{"compound": "VMnFeGe", "space_group": "F-43m", "method": "ML-DFT (r2SCAN)", "remark": "without LO-TO splitting", "ω_max(Γ) [cm⁻¹]": 289}
{"compound": "BaBr2·H2O", "space_group": "Pnma", "method": "ML-DFT (r2SCAN)", "remark": "without LO-TO splitting", "ω_max(Γ) [cm⁻¹]": 3740}
{"compound": "Sr6GaGe6Pt2O6", "space_group": "C2/m", "method": "ML-DFT (r2SCAN)", "remark": "without LO-TO splitting", "ω_max(Γ) [cm⁻¹]": 599}
{"compound": "Pt2ZnSi2", "space_group": "P-31c", "method": "ML-DFT (r2SCAN)", "remark": "without LO-TO splitting", "ω_max(Γ) [cm⁻¹]": 388}
{"compound": "Ba2MnWO6", "space_group": "Fm-3m", "method": "ML-r²SCAN+U", "remark": "without LO-TO splitting", "ω_max(Γ) [cm⁻¹]": 811}
{"compound": "Fe3Li2O5", "space_group": "Pnna", "method": "ML-r²SCAN+U", "remark": "without LO-TO splitting", "ω_max(Γ) [cm⁻¹]": 635}
{"compound": "ordered Rb0.5Na0.5Ag2Se2", "space_group": "R-3", "method": "ML-r²SCAN+U", "remark": "without LO-TO splitting", "ω_max(Γ) [cm⁻¹]": 206}
{"compound": "OsFeO4", "space_group": "P-421m", "method": "ML-r²SCAN+U", "remark": "without LO-TO splitting", "ω_max(Γ) [cm⁻¹]": 784}
{"compound": "Pd4Te3Se2", "space_group": "C2/m", "method": "ML-r²SCAN+rVV10", "remark": "without LO-TO splitting", "ω_max(Γ) [cm⁻¹]": 209}
{"compound": "CeSb9Pt10", "space_group": "Ia-3d", "method": "ML-DFT (r2SCAN)", "remark": "without LO-TO splitting", "ω_max(Γ) [cm⁻¹]": 189}
{"compound": "Pd2TiC2", "space_group": "Immm", "method": "ML-DFT (r2SCAN)", "remark": "without LO-TO splitting", "ω_max(Γ) [cm⁻¹]": 971}
{"compound": "Zr2Ac5LiN9", "space_group": "P-43m", "method": "ML-DFT (r2SCAN)", "remark": "without LO-TO splitting", "ω_max(Γ) [cm⁻¹]": 674}